Within ML-r2SCAN+rVV10 with HSE06 band edges, F at the Se position (F(Se)) in orthorhombic As2 Cs1 Se3 [Pnma] (remark: further charges may be stable) is found to have a transition level above valence band (+1/0) of 1.28 eV.
Within an ML model of the study of a defect (r2SCAN+rVV10, against HSE06's band edges), Fe at the Zn position (Fe(Zn)) in orthorhombic Cs1 Ge1 P3 Zn2 [Ama2] (remark: further charges may be stable) is found to have a defect's formation energy in mid-gap, under the growth that favours it of 0.83 eV.
Within ML-r2SCAN meta-GGA, hexagonal Gd1 Ni4 Pt2 Si1 [P6mm] is found to have a bulk modulus of 183 GPa.
amorphous Si0.68Al0.32OxNy (N/(N+O) = 0.05) was studied in ML-r2SCAN meta-GGA (remark: a learned potential made the glass), where its static dielectric constant equals 4.99.
monoclinic Bi2 Ca1 S4(001) surface [C2/m] was studied in ML-r2SCAN meta-GGA, where its ionization energy equals 6.05 eV.
Within ML-r2SCAN, quasi-harmonic to first order, cubic Ga12 Se1 Tb4 [Im-3m] is found to have a mean linear thermal expansion at 300 K by r2SCAN of 16.7 10⁻⁶/K.
Within ML-r2SCAN meta-GGA, tetragonal Fe1 Ge2 Sn4 Th2(001) surface [I4/mmm] is found to have a surface energy of 0.79 J/m².
Within ML-r2SCAN meta-GGA, tetragonal Al5 Ga2 Y2 [P4/mmm] is found to have a shear modulus of 53 GPa.